ML-r²SCAN gives GaTi2V (space group P4/mmm) an intensity reflection coefficient at 633 nm of 51.2 %.